ML estimates for materials that may not exist

We ran ML-r2SCAN on Pu8Al16Cu3Rh4Au9 (I4/mmm) and found that its shear modulus is 53 GPa.